Machine-learning estimates for possibly hypothetical materials (not calculations):

[ML-r2SCAN+rVV10] a-In0.25Hf0.14Se0.36S0.25 (remark: a learned potential made the glass): density = 6.00 g/cm³
[ML-HSE06] RhAsO4 (space group Cmcm, #63), (001) surface, from the bulk band edges: ionization potential = 6.77 eV